## monoclinic TlFeHfF6 (C2)
ML-r2SCAN with spin–orbit coupling results
E_g (r2SCAN+SOC): 2.13 eV

## rhombohedral Si24NO3 (R-3m)
ML-DFT-r2SCAN results
g(E_F): 0.106 per eV per atom